The following values are all machine-learning estimates of the named functional's results, rather than calculations or measurements. Some random noise has been added.

For reference, the estimated r2SCAN+rVV10 relaxed separation work for the W(110)-on-MgO(001) (rock salt structure) interface carrying O at a coverage of 1/3 ML (remark: this method failed a lab check: a work of adhesion's change between two substrates) is about 0.8 J/m².
The estimated r2SCAN prediction for the work of separation after relaxation of the Bi(0001)/Al-ended 211 MAX-type Nb2AlC(0001) stack with H at 8.8 atoms per nm² between the layers (remark: not checked against measurements) is 0.3 J/m2.
The table lists the estimated r2SCAN relaxed work of adhesion for the Pt(001)/NaTaO3(120) (orthorhombic perovskite structure) interface after the addition of C at an areal density of 13.0 nm^-2 (remark: not checked against measurements) as 0.40 J/m2.
Result for the Os(0001)-on-δ-MoN-type MoN(0001) interface carrying Cl impurities at 1.2e15 cm⁻² (remark: this method has passed no lab check, and failed one on pairs that react), estimated r2SCAN+rVV10 level, relaxed separation energy per unit area: 2.0 J/m².
Result for the W(110)/LaScO3(100) (orthorhombic perovskite structure) interface with C at 6.6 atoms per nm² (remark: this method failed a lab check: a work of adhesion's change between two substrates), estimated r2SCAN+rVV10 level, relaxed work of separation (cost per unit area of detaching the film, with the impurity on the more favourable face): 1.6 J/m².
Checked the estimated r2SCAN+rVV10 interfacial work of separation (both surfaces relaxed, impurity retained by the one that binds it more strongly) for the CoAl(110)/MgO(001) (rock salt structure) boundary decorated with S at an areal density of 1.9 nm^-2 (remark: this method failed a lab check: a work of adhesion's change between two substrates) and got about 0.38 J/m².
For the relaxed separation energy per unit area for an interface holding F at 1/4 monolayer coverage between Ag(001) and ZnO(10-10) (wurtzite structure) (remark: this method failed a lab check: a work of adhesion's change between two substrates), the estimated r2SCAN+rVV10 value is about 1.20 J/m².
The predicted work of separation for a layer of K(110) on a substrate of TaN-ended tungsten carbide-type TaN(10-11) with 6.5e14 atoms/cm² of S sandwiched between them (remark: not checked against measurements), using estimated r2SCAN, is 1.4 J/m2.
For the NiAl(110)-on-CuAl2-type Ni2B(112) interface carrying 7.1e14 S atoms per square centimetre (remark: this method has passed no lab check, and failed one on pairs that react), the work of adhesion (energy per area to part the interface into relaxed surfaces, leaving the impurity where the energy is lower) at the estimated r2SCAN+rVV10 level of theory is about 1.5 J/m².
We consider the La(001)-on-Hf-ended SrHfO3(101) (orthorhombic perovskite structure) interface carrying 1.4e15 atoms/cm² of S (remark: not checked against measurements), for which the estimated r2SCAN interfacial work of separation (both surfaces relaxed, impurity retained by the one that binds it more strongly) is 0.56 J/m².
In this work, the work of separation for Ir(111)/Sr-ended orthorhombic perovskite-type SrHfO3(010) with O at a coverage of 0.60 ML between film and substrate (remark: this method failed a lab check: a work of adhesion's change between two substrates) at the estimated r2SCAN+rVV10 level is 0.9 J/m2.
